Predictions of a model fitted to DFT for possibly hypothetical materials (not first-principles results):

## Sc9Al2InGaIr7 in R-3m
ML-r²SCAN results
stiffness matrix element C12: 113 GPa

## Ba₃Al₂ZrS₉ in #164
ML-r²SCAN+U results
stiffness matrix element C12: 46 GPa

## Mo3Mn8Ir in P3m1
ML-r²SCAN results
stiffness matrix element C12: 52 GPa

## InGaAlAs₃ in #107
ML-r²SCAN+rVV10 and r²SCAN results
stiffness matrix element C12: 32 GPa

## ScWMoN₄ in #31
ML-r²SCAN results
stiffness matrix element C12: 150 GPa

## Mg₅Al₂ in #72
ML-r²SCAN results
stiffness matrix element C12: 30 GPa

## Sn₄PTe₇ in #164
ML-r²SCAN+rVV10 results
stiffness matrix element C12: 31 GPa

## Ca₂LaZn₂Cu₂ in #166
ML-r²SCAN results
stiffness matrix element C12: 39 GPa

## Ca₈SeFe₂ in #12
ML-r²SCAN results
stiffness matrix element C12: 17 GPa

## Ba₅Yb₂MgTc₅F in #119
ML-r²SCAN results
stiffness matrix element C12: 25 GPa

## ordered Ca₀.₅Sr₀.₅Al₂ in #44
ML-r²SCAN results
stiffness matrix element C12: 26 GPa

## Ba₃In₂P₄ in #15
ML-r²SCAN results
stiffness matrix element C12: 26 GPa

## La5Sc2Sn2As3 in P42/m
ML-r²SCAN results
stiffness matrix element C12: 39 GPa

## SrZrAl4ZnAg2 in Cm
ML-r²SCAN results
stiffness matrix element C12: 48 GPa

## Ti₂Pd₃Ag in #139
ML-r²SCAN results
stiffness matrix element C12: 160 GPa

## Sr₃HfSn₂O₉ in #164
ML-r²SCAN results
stiffness matrix element C12: 97 GPa